# Predictions of a model fitted to DFT

According to ML-r2SCAN+rVV10, Sc3Te4 (I-43d) has an orientation-averaged linear expansion coefficient α(300 K) of 17.9 ppm/K. According to ML-r2SCAN with HSE06 band edges, Bi vacancy in Cs2Zn2BiTe (P-4) (in the growth that favours it most) (remark: further charges may be stable) has a defect formation energy at mid-gap of 1.15 eV.